# Surrogate-model predictions (not calculations)

Calculations on Be4Ga5V3O16 (space group Pmn21) with ML-r2SCAN+U yield a magnetisation of 0.049 T.
With ML-r²SCAN, we obtain for Sc3Mn5Al (space group P63/mcm) a magnetisation of 0.023 T.
Calculations on PMnO4 (space group P21/c) with ML-r2SCAN+U yield a magnetisation of 0.534 T.
Calculations on BiGdMoO6 (space group Pna21) with ML-r2SCAN+U yield a magnetisation of 0.002 T.